Estimated by a model fitted to DFT

surrogate HSE06 hybrid DFT predicts that Na on Si's site next to interstitial K in β-Si3N4 (P63/m) (remark: shallow levels aren't counted) has an E(0/−1) - E_VBM of 1.59 eV.

ML-estimated HSE06 hybrid DFT gives an aluminum-on-gallium substitution next to a molybdenum-on-gallium substitution in hexagonal gallium nitride an Eb (> 0 is attractive) for Al_Ga[0] + Mo_Ga[+2] -> (Al_Ga–Mo_Ga)[+2] of -0.05 eV.

ML-estimated r2SCAN meta-GGA gives migration of the tantalum interstitial in 3C-silicon carbide (neutral charge state) a migration barrier of 1.56 eV.

estimated HSE06 hybrid DFT predicts that a boron-on-hafnium substitution next to the oxygen vacancy in monoclinic hafnium oxide (P2₁/c, #14) (remark: shallow levels aren't counted) has an E(−1/−2) - E_VBM of 5.06 eV.

estimated HSE06 hybrid DFT predicts that a gallium-on-lanthanum substitution next to an oxygen antisite on the lanthanum site in rhombohedral lanthanum aluminate (R-3c, #167) has an Eb (> 0 is attractive) for Ga_La[0] + O_La[+2] -> (Ga_La–O_La)[+2] of 0.72 eV.

estimated HSE06 hybrid DFT gives a carbon-on-oxygen substitution next to a tungsten-on-lanthanum substitution in hexagonal lanthanum oxide an Eb (> 0 is attractive) for C_O[0] + W_La[+1] -> (C_O–W_La)[+1] of 2.5 eV.

estimated HSE06 hybrid DFT predicts that Cl on Si's site next to In on Si's site in diamond cubic Si (Fd-3m) (remark: shallow levels aren't counted) has an E(+1/0) - E_VBM of 0.9 eV.

surrogate HSE06 hybrid DFT gives Ga on Ge's site next to interstitial Mn in diamond-cubic Ge (Fd-3m) an Eb (> 0 is attractive) for Ga_Ge[−1] + Mnᵢ[+1] -> (Ga_Ge–Mnᵢ)[0] of 0.54 eV.

ML-HSE06 hybrid DFT predicts that a silver-on-zinc substitution next to a carbon-on-zinc substitution in zincite (zinc oxide) has an Eb (> 0 is attractive) for Ag_Zn[0] + C_Zn[+2] -> (Ag_Zn–C_Zn)[+2] of 0.81 eV.

ML-predicted HSE06 hybrid DFT predicts that the boron vacancy next to a vanadium interstitial defect in hexagonal boron nitride (remark: shallow levels aren't counted) has an E(+1/0) - E_VBM of 2.24 eV.

ML-estimated r2SCAN meta-GGA predicts that migration of the cobalt interstitial in zinc-blende ZnSe (2+ charge state) has a migration barrier of 0.41 eV.

estimated HSE06 hybrid DFT predicts that an indium-on-aluminum substitution next to a chromium interstitial defect in sapphire (alumina) (remark: shallow levels aren't counted) has an E(+2/+1) - E_VBM of 3.42 eV.

surrogate r2SCAN meta-GGA predicts that P migration by the interstitial mechanism in GeO2 (P42/mnm) (rutile, charge -1) has a migration barrier of 1.56 eV.

estimated HSE06 hybrid DFT predicts that a tin-on-zirconium substitution next to a tungsten-on-zirconium substitution in m-zirconia (remark: shallow levels aren't counted) has an E(+2/+1) - E_VBM of 3.03 eV.

ML-HSE06 hybrid DFT gives Y on Ga's site next to interstitial Li in zinc-blende GaAs (F-43m) an Eb (> 0 is attractive) for Y_Ga[0] + Liᵢ[+1] -> (Y_Ga–Liᵢ)[+1] of 0.1 eV.

ML-predicted HSE06 hybrid DFT predicts that an yttrium-on-indium substitution next to a zinc-on-indium substitution in bixbyite indium oxide has an Eb (> 0 is attractive) for Y_In[0] + Zn_In[−1] -> (Y_In–Zn_In)[−1] of 0.08 eV.